Surrogate-model predictions

* P21/m MoTe2(001) on I41/amd TbVO4(100): ML-predicted r2SCAN+rVV10 (remark: this method failed a lab check: work of separation) work of separation 0.35 J/m²
* P63/mcm Hf5Al3N(0001) on Fd-3m Si(111): ML-predicted r2SCAN+rVV10 (remark: this method failed a lab check: work of separation) work of separation 3.69 J/m²
* Pt₃Ge₂(001) on a magnesium iodide (0001) substrate: ML-predicted r2SCAN+rVV10 (remark: this method failed a lab check: work of separation) work of separation 0.25 J/m²
* X1 oxyorthosilicate-type lanthanum oxyorthosilicate (100) with a magnesium(0001) overlayer: ML-predicted r2SCAN+rVV10 (remark: this method failed a lab check: a work of adhesion's change between two substrates) work of separation 0.86 J/m²